MgScGaTiO6 (space group R3), (11-26) surface; ML-r2SCAN; specific surface energy 1.47 J m⁻²
trigonal Mn-Ga-Al compound MnGa2Al3(0001) surface (space group P-3m1); ML-r2SCAN; specific surface energy 0.85 J m⁻²
ZrPt2Be (space group P4/mmm), (103) surface; ML-r2SCAN; specific surface energy 1.83 J m⁻²
tetragonal BeSiN2(112) surface (space group P-4m2); ML-r2SCAN; specific surface energy 2.88 J m⁻²
HfAu2Zn3 (space group P6/mmm), (11-21) surface; ML-r2SCAN; specific surface energy 1.31 J m⁻²
Si2As2Se6 (space group Pc), (010) surface; ML-r²SCAN+rVV10; specific surface energy 0.20 J m⁻²
Pd2InAs (space group P21/c), (010) surface; ML-r²SCAN+rVV10; specific surface energy 1.20 J m⁻²
Gd2NbCuGe2O11 (space group C2/m), (11-2) surface; ML-r2SCAN; specific surface energy 1.08 J m⁻²
hexagonal magnesium scandium hafnium nitride (MgScHf2N2) (space group P63/mmc), (0001) surface plane; ML-LDA; specific surface energy 1.59 J m⁻²
MoCrB3 (space group Cmcm), (001) surface; ML-r2SCAN; specific surface energy 2.93 J m⁻²
tetragonal Al-Be compound AlBe(001) surface (space group P4/mmm); ML-r2SCAN; specific surface energy 1.31 J m⁻²
Mg3SnP2Se2 (space group Pmc21), (100) surface; ML-r2SCAN; specific surface energy 0.59 J m⁻²